Estimates from a network trained on simulations for real and hypothetical materials (not simulated directly)

ML-r2SCAN+rVV10 gives the interface between V (110) and W-ended tungsten carbide-type WC (0001) (remark: this method failed a lab check) a work of separation of 5.65 J/m².